Surrogate-model predictions

| Compound | Method | Remark | Ideal work of separation [J/m^2] |
|---|---|---|---|
| P21/c MoO2(10-1) on C2/m AlNbO4(20-1) | ML-r2SCAN+rVV10 | this method failed a lab check: work of separation | 0.8 |